ML-r2SCAN+rVV10 gives a film of tetragonal AlInP<sub>2</sub>(001) [zincblende (100)] on hexagonal InGaO<sub>3</sub>(11-20) (remark: this method failed a lab check) a work of separation of 1.48 J/m².

ML-r2SCAN+rVV10 gives a film of rhombohedral Zr<sub>3</sub>O(10-11) on cubic SrSe(100) (remark: this method failed a lab check) a work of separation of 1.11 J/m².

ML-r2SCAN+rVV10 gives a film of cubic Pd(110) on cubic LuN(100) (remark: this method failed a lab check) a work of separation of 2.49 J/m².

ML-r2SCAN+rVV10 gives a film of tetragonal TiAl<sub>3</sub>(112) on hexagonal Tc(10-11), coincidence cell 3 (remark: this method failed a lab check) a work of separation of 4.89 J/m².